# Estimates from a network trained on simulations for known or invented materials (not calculations)

A fluorine dopant on a selenium site in monoclinic Sc1 Se3 Y1 (C2/m, No. 12) was studied in ML-HSE06 hybrid DFT (remark: further charges may be stable), where its (0/−1) CTL above the VBM equals 1.81 eV.